Estimates from a network trained on simulations:

VSi$_3$ (space group Pm-3m, no. 221), (111) surface plane
functional: ML-r2SCAN
H adsorption energy (r2SCAN): -0.05 eV

K$_2$Na$_4$LuBiBr$_{12}$ (space group Pmn2$_1$, no. 31)
functional: ML-r²SCAN+rVV10
conduction-band effective mass: 3.2 m0

interface of InGaAs (In fraction 0.375) with GaAsSb (Sb fraction 0.125), (001) orientation, at the in-plane lattice constant of GaAs
functional: ML-HSE06+SOC
remark: this method failed a lab check
VBM of the first layer relative to the second layer: -0.06 eV

interface of GaAsSb (Sb fraction 0.625) with ZnCdSe (Zn fraction 0.75), (001) orientation, at the in-plane lattice constant of InP
functional: ML-HSE06+SOC
remark: this method failed a lab check
CBM of the second layer relative to the first layer: -0.15 eV

GdAlH$_6$ (space group R-3m, no. 166)
functional: ML-r2SCAN
ΔE$_f$: -0.36 eV/atom

Cd$_3$NiCr$_8$S$_{16}$ (space group P6$_3$mc, no. 186)
functional: ML-r2SCAN
shear elastic modulus: 33.7 GPa

NaCaCl3 (space group Pm-3m)
functional: ML-r²SCAN+U+rVV10
hole effective mass m$_h$*: 2.15 m0

Zr2Ga on InP(110)
functional: ML-r2SCAN
specific interfacial energy: -0.68 J/m²